ML-r2SCAN on a learned potential's paths predicts that vacancy-mediated calcium self-diffusion in Ca3Ag2 (R-3, No. 148) (path: the easiest) has a barrier height for migration of 0.42 eV.